# ML estimates for materials that may not exist (not calculations)

ML-r²SCAN run on amorphous (SiO₂)₀.₇₄₃(Nb₂O₅)₀.₀₉₃(MgO)₀.₁₆₄ (remark: a learned potential made the glass) finished: predicted electronic band gap taking tail states into account = 3.37 eV
ML-r²SCAN run on amorphous Si₀.₅₉Al₀.₂₉Y₀.₀₇Ti₀.₀₅O₁.₅₃₅N₀.₁₉ (remark: a learned potential made the glass) finished: predicted electronic band gap taking tail states into account = 2.90 eV
ML-HSE run on amorphous (La₂O₃)₀.₂₉₁(Al₂O₃)₀.₂₈₃(SiO₂)₀.₄₂₅ (remark: a learned potential made the glass) finished: predicted electronic band gap taking tail states into account = 5.52 eV
ML-r²SCAN run on amorphous (Ga₂O₃)₀.₅₉(Y₂O₃)₀.₄₁ (remark: a learned potential made the glass) finished: predicted electronic band gap taking tail states into account = 3.62 eV
ML-HSE run on amorphous Pb₄₇Se₅₃ (remark: a learned potential made the glass) finished: predicted band gap excluding tail states = 1.76 eV
ML-r²SCAN+D3 run on amorphous Ge42Te58 (remark: a learned potential made the glass) finished: predicted band gap excluding tail states = 0.91 eV
ML-r²SCAN run on amorphous Si₀.₇₄Sc₀.₂₂Al₀.₀₄O₁.₁₈₁N₀.₄₅₉ (remark: a learned potential made the glass) finished: predicted electronic band gap taking tail states into account = 3.26 eV
ML-r²SCAN+D3 run on amorphous Ge₅₁Te₄₉ (remark: a learned potential made the glass) finished: predicted band gap excluding tail states = 1.01 eV
ML-HSE run on amorphous Si₀.₇₉Ti₀.₂₁O₁.₅₃N₀.₃₁₃ (remark: a learned potential made the glass) finished: predicted electronic band gap taking tail states into account = 3.37 eV
ML-r²SCAN+D3 run on amorphous Ge₃₄As₁₄Se₅₂ (remark: a learned potential made the glass) finished: predicted band gap excluding tail states = 1.51 eV
ML-HSE run on amorphous Si₀.₇₉Sc₀.₁₁Ti₀.₀₇Y₀.₀₃O₁.₀₂₆N₀.₆₀₃ (remark: a learned potential made the glass) finished: predicted electronic band gap taking tail states into account = 3.44 eV
ML-r²SCAN+D3 run on amorphous Ge₁₆Sb₁₀Te₃₅Se₃₉ (remark: a learned potential made the glass) finished: predicted band gap excluding tail states = 1.25 eV
ML-HSE run on amorphous Ta₀.₄₉Si₀.₃₈Y₀.₁₃O₁.₀₉N₀.₇₂₇ (remark: a learned potential made the glass) finished: predicted electronic band gap taking tail states into account = 3.36 eV
ML-r²SCAN run on amorphous Si65Sc29La6 oxynitride with 40% N (remark: a learned potential made the glass) finished: predicted electronic band gap taking tail states into account = 3.10 eV
ML-HSE run on amorphous (Al₂O₃)₀.₂₈₇(Y₂O₃)₀.₂₆₄(SiO₂)₀.₃₅₇(TiO₂)₀.₀₉₃ (remark: a learned potential made the glass) finished: predicted electronic band gap taking tail states into account = 4.84 eV
ML-r²SCAN+D3 run on amorphous Ga₁₆Si₁₇As₂₃S₄₄ (remark: a learned potential made the glass) finished: predicted band gap excluding tail states = 1.95 eV
ML-HSE run on amorphous Ge₇Te₉₃ (remark: a learned potential made the glass) finished: predicted band gap excluding tail states = 1.14 eV
ML-HSE run on amorphous Ga₆Si₄₀S₅₄ (remark: a learned potential made the glass) finished: predicted band gap excluding tail states = 2.86 eV
ML-r²SCAN run on amorphous Si₀.₇Mg₀.₃O₁.₂₇₉N₀.₂₈₁ (remark: a learned potential made the glass) finished: predicted electronic band gap taking tail states into account = 3.63 eV
ML-HSE run on amorphous Sb₁₂Te₇Se₇₆S₅ (remark: a learned potential made the glass) finished: predicted band gap excluding tail states = 1.68 eV
ML-r²SCAN+D3 run on amorphous Si₂₁Sb₁₁Se₂₂O₄₆ (remark: a learned potential made the glass) finished: predicted band gap excluding tail states = 2.66 eV
ML-HSE run on amorphous Sr₀.₇Al₀.₃O₀.₈₆₅N₀.₁₉ (remark: a learned potential made the glass) finished: predicted electronic band gap taking tail states into account = 2.89 eV
ML-r²SCAN run on amorphous (Al₂O₃)₀.₃₆₂(SiO₂)₀.₄₂₅(Y₂O₃)₀.₂₁₃ (remark: a learned potential made the glass) finished: predicted electronic band gap taking tail states into account = 4.47 eV
ML-HSE run on amorphous Ge₂₀Si₆As₄₅Te₂₉ (remark: a learned potential made the glass) finished: predicted band gap excluding tail states = 1.48 eV
ML-HSE run on amorphous Ga₉Mg₅Ge₁₈Sb₆₈ (remark: a learned potential made the glass) finished: predicted band gap excluding tail states = 1.36 eV
ML-HSE run on amorphous Ge₈As₁₇Se₇₅ (remark: a learned potential made the glass) finished: predicted band gap excluding tail states = 2.26 eV
ML-HSE run on amorphous Sb₁₆Te₄₅Se₃₉ (remark: a learned potential made the glass) finished: predicted band gap excluding tail states = 1.25 eV
ML-r²SCAN run on amorphous Si₀.₅₂Mg₀.₂₆Sc₀.₂₂O₁.₁₆₅N₀.₃₁ (remark: a learned potential made the glass) finished: predicted electronic band gap taking tail states into account = 3.37 eV
ML-HSE run on amorphous Ge71Al29 oxide (remark: a learned potential made the glass) finished: predicted electronic band gap taking tail states into account = 4.70 eV
ML-HSE run on amorphous (SiO₂)₀.₄₆₁(MgO)₀.₃₅₆(TiO₂)₀.₁₃₆(Ta₂O₅)₀.₀₄₇ (remark: a learned potential made the glass) finished: predicted electronic band gap taking tail states into account = 4.58 eV
ML-HSE run on amorphous (SiO₂)₀.₇₈(TiO₂)₀.₂₂ (remark: a learned potential made the glass) finished: predicted electronic band gap taking tail states into account = 5.07 eV
ML-HSE run on amorphous Si57Al36Y7 oxynitride with 12% N (remark: a learned potential made the glass) finished: predicted electronic band gap taking tail states into account = 4.90 eV